Properties predicted by machine learning for possibly hypothetical materials (not simulated directly).

crystal & space group & method & mean sound speed [km/s] \\
\hline
CoTaTe$_{4}$ & Pmn2$_{1}$ & ML-r2SCAN+rVV10 & 1.7 \\
Rb$_{2}$NiO$_{2}$ & I4/mmm & ML-r2SCAN+U+rVV10 & 2.1 \\
Mg$_{6}$Ta$_{3}$MnNb$_{2}$ & Pmmm & ML-r2SCAN meta-GGA & 2.9 \\
Hf$_{2}$TiN & Pnna & ML-r2SCAN meta-GGA & 3.3 \\
PtAg$_{2}$Au$_{5}$ & Pbam & ML-r2SCAN meta-GGA & 1.6 \\
TiV2 & P-6m2 & ML-r2SCAN+rVV10 & 2.5 \\
YRhAu & P-62m & ML-r2SCAN meta-GGA & 2.2 \\
Ca2YTaAs4 & P3m1 & ML-r2SCAN meta-GGA & 3.1 \\
Ag$_{4}$W$_{3}$Be & Pmmm & ML-r2SCAN meta-GGA & 2.3 \\
HoMg$_{2}$Pt & P4/mmm & ML-r2SCAN meta-GGA & 2.1 \\
Nb8ZnCu2Mo3Pt6 & Pm & ML-r2SCAN meta-GGA & 3.0 \\
La$_{3}$Au$_{4}$Ge$_{2}$Si$_{2}$ & Immm & ML-r2SCAN meta-GGA & 2.5 \\